Estimates, from a fitted model

Columns: ML-estimated bulk modulus [gigapascals]; ML-estimated coefficient of thermal conductivity [W/m·K]; ML-estimated indentation hardness [GPa]
ZrMoZn = 144 19.0 6.1
Rb₃N₆₀ = 5.9 1.36 0.58
Ba₀.₂₅Sr₀.₇₅I₂ = 20.1 0.56 0.57
YBi₂FO₄ = 89 1.66 4.01
Er₄Sn₅Te₁₅Se₄ = 31.8 0.77 1.44
MnOP = 97 6.4 7.8
GaCoN = 194 21.6 12.4
O3Ge4 = 39.9 3.23 4.47